Y₅AsTe₅ (C2/m), (101) surface plane | ML-r2SCAN+rVV10 | work function: 3.43 eV
amorphous N48Al33Zr19 oxide | ML-r2SCAN+rVV10 (remark: a learned potential made the glass) | density: 3.68 g/cm³
Mg₁₂Zn₃NiTe₁₆ (Fddd) | ML-r2SCAN+rVV10 | bulk modulus: 40.9 GPa
interface of Ga₀.₆₂₅Al₀.₃₇₅As with Ga₀.₁₂₅Al₀.₈₇₅As grown on In₀.₃₁₂₅Ga₀.₆₈₇₅P(001) | ML-HSE06 + spin-orbit coupling (remark: this method failed a lab check) | hole barrier from the first layer into the second: 0.30 eV
CdIn₂SnSb₄ (I-42m) | ML-r2SCAN+rVV10 | hole mass: 0.32 m_e
interface of β-AlGa₀.₇₅In₀.₂₅O₃ with β-Ga₂O₃ grown on β-Al₁.₅In₀.₂₅Ga₀.₂₅O₃(010) | an ML model of a dielectric-dependent hybrid + spin-orbit coupling (remark: this method failed a lab check) | hole barrier from the first layer into the second: -0.05 eV
YBO₂Te (Cmc2₁), (100) surface plane, from the bulk band edges | ML-r2SCAN | ionization energy: 4.48 eV
Lu₂Se₂S (P2/c) | ML-r2SCAN | predicted band gap: 1.80 eV
YZn on GaSb (001) | ML-r2SCAN with HSE06 band edges (remark: this method failed a lab check) | electron barrier: 0.12 eV
Fm-3m Ir(100) on R3c LiNbO3(11-20) | ML-r2SCAN+rVV10 with HSE06 band edges (remark: this method failed a lab check) | electron barrier: 1.47 eV
La3WO6Cl3 (P63/m) | ML-r2SCAN (remark: without LO-TO splitting) | highest zone-center phonon: 782 cm⁻¹
Ba₂Dy₉P₁₂Pd₆Ru₁₂ (P2), (001) surface plane | ML-r2SCAN | work function: 2.05 eV
Ga₄Sb₃N (P-43m) | ML-r2SCAN+rVV10 | formation energy: -0.06 eV per atom
La₅Se₄ (I4/m), (120) surface plane | ML-r2SCAN | work function: 2.51 eV
ZnCr2O6(OH)2 (P21/c) | ML-r2SCAN+U+rVV10 | predicted band gap: 2.79 eV
Ba2AuIn (P4/mmm), neutral Au vacancy, Au-rich | ML-r2SCAN | formation energy: 1.19 eV